tetragonal Al2H17C22N2F17 (P-42_1c, No. 114) by ML-r2SCANh → estimated VBM–CBM gap 4.47 eV
cubic CdNa6F8 (Fm-3m, No. 225) by ML-r2SCAN meta-GGA → estimated VBM–CBM gap 5.64 eV
tetragonal ZnBe2P2 (P4_2/nnm, No. 134) by ML-DFT (PBEsol) → estimated VBM–CBM gap 0.39 eV
Rb2Zr24Hg3N26O6 (C2/m) by ML-vdW-DF3-opt2 → estimated VBM–CBM gap 0.00 eV
hexagonal Ta3Ge2C2 (P6_3/mmc, No. 194) by ML-r2SCAN meta-GGA → estimated VBM–CBM gap 0.00 eV
orthorhombic Ti4Si2B2MoW (Pmm2, No. 25) by ML-r2SCAN meta-GGA → estimated VBM–CBM gap 0.00 eV
Sr3Pd2Sn4 (C2/m) by ML-r2SCAN meta-GGA → estimated VBM–CBM gap 0.00 eV
monoclinic Y2K2Te3S (P2/m, No. 10) by ML-r2SCAN+rVV10 → estimated VBM–CBM gap 1.39 eV